Formula; Space group; System; Theory; Remark; Result
CdS0.6875Se0.3125/In0.4375Al0.5625As on GaSb(001); -; -; ML-HSE06 + spin-orbit coupling; this method failed a lab check; hole barrier from the first layer into the second -0.92 eV
amorphous Ge oxynitride with 29% N; -; -; ML-HSE06; a learned potential made the glass; predicted gap with tail states 3.40 eV
single-layer WS2 covered by a-Zr0.8Y0.2O1.16N0.5; -; -; ML-r2SCAN with hybrid band edges; "a learned potential made the glass; this method failed a lab check"; electron barrier 1.65 eV
Sr6Hf3Cd5P9N; R-3m; neutral Cd vacancy, Cd-rich; ML-r²SCAN; -; formation energy 0.05 eV
CaZrS3; Pnma; H_{S}, at the chemical potential limit most favorable to the defect; ML-r2SCAN with HSE06 band edges; further charges may be stable; formation energy with Fermi level in mid gap 0.76 eV
(001) V10Zn5Se17 surface; P-1; -; ML-r²SCAN; -; work function 4.92 eV
Rh4ZnB3; Pmmm; -; ML-r²SCAN; -; shear modulus 93 GPa
(101) Zr2Si surface; Fddd; -; ML-r²SCAN; -; surface energy 2.07 J/m2